1. V12ReRu3 (space group Cmmm): ML-r2SCAN meta-GGA lowest plasmon 11.2 eV
2. Pr7Ag4Pd2Pt3 (space group P4/mmm): ML-r2SCAN meta-GGA lowest plasmon 11.1 eV